Estimates, from a fitted model

For each compound: ML-estimated Young's modulus [GPa]; ML-estimated temperature of fusion [kelvin]
Nb0.2Mn2.8 = 199 1576
Rh1 Si2 = 135 1582
Al0.8Co6.32W0.748Ta0.132 = 257 1541
Bi1 Se11 Si3 = 27.3 815
Ta0.55Fe0.45 = 264 1970
F2 N3 Nb3 Sc2 = 269 2104
ReLa = 70 1686